formula & symmetry & theory & average electron effective mass [m₀] \\
\hline
LaAgSiS$_3$ & P2$_1$/m & ML-DFT (r2SCAN) & 0.64 \\
Zn$_3$Al$_2$O$_6$ & I4/mmm & ML-DFT (r2SCAN) & 0.36 \\
CsYbBr$_3$ & Pm$\bar{3}$m & ML-r2SCAN+rVV10 & 0.34 \\
Cs2Np2CrGeO10 & P212121 & ML-DFT (r2SCAN) & 12.8 \\
Fr$_6$Cs$_4$Hg$_5$Pd$_5$Br$_{30}$ & Cc & ML-r2SCAN+rVV10 & 2.8 \\
Gd$_2$C$_2$O$_7$ & P1 & ML-DFT (r2SCAN) & 23.1 \\
ordered Rb$_{1.5}$Li$_{1.5}$SbTe$_3$ & P6$_3$/mmc & ML-DFT (r2SCAN) & 0.38 \\
K$_6$CaPb$_2$F$_{16}$ & Pbca & ML-DFT (r2SCAN) & 1.28 \\
Ag$_4$ZnF$_6$ & P4/mnc & ML-DFT (r2SCAN) & 0.46 \\
CuK$_5$Se$_8$ & C2 & ML-r2SCAN+rVV10 & 0.73 \\
Hg(HF)(AsF$_6$)$_2$ & P2$_1$/c & ML-DFT (r2SCAN) & 0.94 \\
BaAgScSeS$_2$ & Cmcm & ML-DFT (r2SCAN) & 1.03 \\
Li$_3$MnAl$_3$O$_7$ & P2$_1$ & ML-r2SCAN+U & 0.51 \\
Ti2PdPtGe2 & Pm & ML-DFT (r2SCAN) & 1.22 \\
ordered Ba$_{0.5}$Ca$_{1.5}$Si$_5$O$_3$N$_6$ & P1 & ML-DFT (r2SCAN) & 0.73 \\
CaLa$_2$Ti$_3$O$_{10}$ & Cmcm & ML-DFT (r2SCAN) & 0.76 \\
K$_2$GeSbS$_4$ & Pc & ML-r2SCAN, over all directions & 1.60 \\
CsNa$_3$Tc$_3$F$_{16}$ & Aem2 & ML-DFT (r2SCAN) & 23.4 \\
Sr(O$_2$)$_5$ & P4/mcc & ML-r2SCAN+rVV10 & 3.9 \\
PdAs$_2$F$_8$ & C2/m & ML-r2SCAN+rVV10 & 4.8 \\
Cs3TcF7 & P4/mbm & ML-DFT (r2SCAN) & 24.4 \\
Ca$_2$BeGeSiO$_7$ & P2$_1$ & ML-r2SCAN+rVV10 & 0.52 \\
C$_8$H$_{22}$Al$_2$F$_2$Ba$_2$O$_8$P$_2$ & P$\bar{1}$ & ML-r2SCAN+rVV10 & 0.81 \\
monoclinic F1 La2 N1 Te1 & P21/m & ML-DFT (r2SCAN) & 0.98 \\